Estimates, from a fitted model

Columns: ML-estimated lattice parameter a [Å]; ML-estimated volume per atom [Å³]; ML-estimated modulus of compression [GPa]; ML-estimated characteristic Debye temperature [K]; ML-estimated formation enthalpy [eV atom⁻¹]
trigonal Sr<sub>3</sub>MgTaNbO<sub>9</sub> (space group P3m1, No. 156) is 5.32, 12.85, 140, 470, -3.3
Nb3Cu0.51Ni0.49 (space group Pm-3n) is 5.20, 16.44, 190, 340, -0.06
cubic Al<sub>2</sub>FeSe<sub>4</sub> (space group Fd-3m, No. 227) is 8.2, 22.5, 51, 260, -0.9
tetragonal LaBiSe (space group P4/nmm, No. 129) is 4.36, 29.2, 65, 210, -1.5
hexagonal LaSi<sub>6</sub>W<sub>6</sub> (space group P6/mmm, No. 191) is 7.3, 15.58, 210, 450, -0.35
rhombohedral CeSnPt<sub>5</sub> (space group R-3, No. 148) is 5.05, 18.05, 170, 240, -0.77
hexagonal InY<sub>3</sub> (space group P6<sub>3</sub>/mmc, No. 194) is 5.97, 29.0, 51, 230, -0.42
cubic Tl<sub>2</sub>PbCl<sub>6</sub> (space group Fm-3m, No. 225) is 9.0, 28.5, 22, 130, -1.0
cubic Re<sub>0.63</sub>W<sub>0.37</sub>O<sub>3</sub> (space group Pm-3m, No. 221) is 4.49, 13.53, 190, 370, -1.7
tetragonal GdPbIO<sub>2</sub> (space group I4/mmm, No. 139) is 4.29, 22.0, 49, 190, -2.3
Cs3Dy2Br9 (space group P63/m) is 9.0, 36.7, 14, 130, -2.2
Fe6 Ho1 Si6 (space group I4/mmm) is 5.70, 12.61, 180, 600, -0.47
cubic Fe<sub>0.2</sub>Cu<sub>0.8</sub>Ga<sub>2</sub>O<sub>4</sub> (space group Fd-3m, No. 227) is 8.5, 10.31, 190, 510, -1.9
rhombohedral MgSb<sub>2</sub>Te<sub>4</sub> (space group R-3m, No. 166) is 4.28, 30.7, 35, 190, -0.37
hexagonal LaCdAl (space group P-62m, No. 189) is 7.3, 25.5, 57, 260, -0.43
trigonal AgLa(SO<sub>4</sub>)<sub>2</sub> (space group P-3, No. 147) is 6.5, 13.11, 67, 320, -2.0
cubic Hg<sub>4</sub>BaGa<sub>2</sub>Te<sub>8</sub> (space group F-43m, No. 216) is 9.6, 32.6, 30, 140, -0.50
tetragonal Yb<sub>2</sub>Si (space group I4/mcm, No. 140) is 7.2, 26.1, 49, 200, -0.58
cubic Ba<sub>0.57</sub>Sr<sub>0.43</sub>TiO<sub>3</sub> (space group Pm-3m, No. 221) is 4.04, 12.39, 160, 480, -3.4
trigonal Ba<sub>3</sub>NbFe<sub>3</sub>Si<sub>0.4</sub>C<sub>1.6</sub>O<sub>14</sub> (space group P321, No. 150) is 8.6, 13.99, 80, 360, -2.5
tetragonal Ag<sub>4</sub>CO<sub>4</sub> (space group P4<sub>2</sub>/n, No. 86) is 9.2, 14.10, 52, 170, -0.63
Li6VO8 (space group Fm-3m) is 6.7, 9.14, 68, 590, -2.0
tetragonal BaFe<sub>1.91</sub>Co<sub>0.09</sub>As<sub>2</sub> (space group I4/mmm, No. 139) is 3.96, 20.4, 69, 300, -0.62
cubic Mn<sub>3</sub>Ga<sub>0.9</sub>Sn<sub>0.1</sub>C (space group Pm-3m, No. 221) is 4.02, 11.96, 140, 420, -0.17
trigonal Re<sub>3</sub>Te<sub>7</sub>Cl<sub>7</sub> (space group P31c, No. 159) is 10.1, 27.9, 24, 150, -0.47
Ag1 Nd1 Sb2 Sr1 (space group P-3m1) is 4.83, 29.5, 49, 220, -1.0
trigonal MgCd<sub>2</sub>As<sub>2</sub> (space group P-3m1, No. 164) is 4.34, 22.6, 56, 230, -0.39
tetragonal Cr<sub>4</sub>CoSiB<sub>2</sub> (space group I4/mcm, No. 140) is 5.37, 10.06, 210, 680, -0.39
hexagonal Ba<sub>3</sub>ScRu<sub>2</sub>O<sub>9</sub> (space group P6<sub>3</sub>/mmc, No. 194) is 5.91, 13.71, 140, 400, -2.6
tetragonal Rb<sub>2</sub>SiHgS<sub>4</sub> (space group I-42m, No. 121) is 8.7, 27.3, 23, 170, -1.0
hexagonal Cr<sub>3</sub>Ir<sub>4</sub>Si<sub>2</sub> (space group P6<sub>3</sub>/mmc, No. 194) is 6.31, 13.42, 250, 360, -0.43
PrSiPd2 (space group Fm-3m) is 5.71, 18.76, 110, 220, -0.9